Neural-network predictions for real and hypothetical materials (not calculations).

KNpCl5 (space group C2/c); ML-r2SCAN+rVV10; predicted minimum direct band gap 1.6 eV
Mg₄RuO₅ (space group C2/m, No. 12); ML-HSE; predicted minimum direct band gap 2.9 eV
Ga₂SiTe (space group I4̄2d, No. 122); ML-HSE; predicted minimum direct band gap 1.6 eV
ordered Zn₀.₂Mg₀.₈Se (space group I4̄, No. 82); ML-r²SCAN; predicted minimum direct band gap 3.0 eV
ordered K₀.₅Na₀.₅SbO₃ (space group R3̄, No. 148); ML-HSE; predicted minimum direct band gap 4.7 eV
HfPb2S4 (space group Pnma); ML-r2SCANh; predicted minimum direct band gap 2.1 eV
K₃Cu₃Ta₂S₈ (space group C2/c, No. 15); ML-r2SCAN+rVV10; predicted minimum direct band gap 2.4 eV
Rb₃MnCu₂NiF₁₂ (space group Pmmm, No. 47); ML-HSE; predicted minimum direct band gap 2.7 eV